Estimated by a model fitted to DFT

SmRh(100) (Pm-3m) on InP(110) (F-43m) by ML-predicted r2SCAN+rVV10 (remark: this method failed a lab check: work of separation) → work of separation (WoS) 2.83 J/m2
Cr(111) (Im-3m) on Li<sub>2</sub>Te(111) (Fm-3m) by ML-predicted r2SCAN+rVV10 (remark: this method failed a lab check: work of separation) → work of separation (WoS) 1.26 J/m2
MoO<sub>3</sub>(100) (Pnma) on Cu<sub>2</sub>GeSe<sub>3</sub>(010) (Cc) by ML-predicted r2SCAN+rVV10 → work of separation (WoS) 0.33 J/m2
TaB<sub>2</sub>(10-11) (P6/mmm) on YP(100) (Fm-3m) by ML-predicted r2SCAN+rVV10 → work of separation (WoS) 1.45 J/m2
I-42d ZnCN2(110) on R-3c InF3(0001) by ML-predicted r2SCAN+rVV10 → work of separation (WoS) 0.48 J/m2
P4/mmm MnGa(001) on I-42d MgSiAs2(001) by ML-predicted r2SCAN+rVV10 (remark: this method failed a lab check: work of separation) → work of separation (WoS) 2.46 J/m2
Pb(001) on HfO2(001) (tetragonal zirconia structure) by ML-predicted r2SCAN+rVV10 (remark: this method failed a lab check: a work of adhesion's change between two substrates) → interfacial cleavage energy 0.46 J/m2
Cmcm VB(010) on F-43m CdSe(111)A by ML-predicted r2SCAN+rVV10 (remark: this method failed a lab check: work of separation) → work of separation (WoS) 2.15 J/m2
Pd<sub>3</sub>B(001) (Pnma) on Sr<sub>3</sub>V<sub>2</sub>O<sub>8</sub>(01-12) (R-3m) by ML-predicted r2SCAN+rVV10 (remark: this method failed a lab check: work of separation) → work of separation (WoS) 1.19 J/m2
PtSb(10-10) (P6<sub>3</sub>/mmc) on TmMg(100) (Pm-3m) by ML-predicted r2SCAN+rVV10 → work of separation (WoS) 2.87 J/m2
PdCoO<sub>2</sub>(01-12) (R-3m) on MoS<sub>2</sub>(0001) (P6<sub>3</sub>/mmc) by ML-predicted r2SCAN+rVV10 (remark: this method failed a lab check: work of separation) → work of separation (WoS) 0.7 J/m2
Ti<sub>3</sub>Al(0001) (P6<sub>3</sub>/mmc) on Nb(100) (Im-3m) by ML-predicted r2SCAN+rVV10 → work of separation (WoS) 3.91 J/m2